Values estimated by a neural network for known or invented materials (not first-principles results)

Compound	Symmetry	System	Functional	Remark	Ionization energy [eV]
NdBiO3	P63cm	(11-20) surface	ML-DFT (r2SCAN)	4f levels left out	5.11
SrFeO2Cl	C2/c, No. 15	(311) surface	ML-r2SCAN+U+rVV10	-	5.66